Estimated by a model fitted to DFT

{"formula": "silicon", "case": "single Cu interstitial directly beside N at a site normally held by Si", "xc": "ML-HSE06", "binding energy for all-neutral constituents [eV]": 1.62}
{"formula": "4H-SiC", "case": "C on Si's site next to Re on C's site", "xc": "ML-estimated HSE06", "pair binding energy (C_Si(0) + Re_C(+2) → C_Si–Re_C(+2)) [eV]": 2.13}
{"formula": "theta-Al2O3", "sg": "C2/m", "case": "Lu_Al-W_Al pair", "xc": "ML-estimated HSE06", "fixed-charge binding energy for Lu_Al(0) + W_Al(0) → Lu_Al–W_Al(0) [eV]": 0.17}
{"formula": "HfZrO4", "sg": "Pc", "case": "Ti at a site normally held by Zr next to W substituting for Hf, an ordered alloy", "xc": "surrogate HSE06", "binding energy of the complex formed via Ti_Zr(0) + W_Hf(0) → Ti_Zr–W_Hf(0) [eV]": 0.13}
{"formula": "ferroelectric orthorhombic HfO2", "case": "nearest-neighbor pair of interstitial N and Ba replacing a Hf atom", "xc": "surrogate HSE06", "stabilization energy of the pair in Ba_Hf(-2) + N_i(-1) → Ba_Hf–N_i(-3) [eV]": 0.08}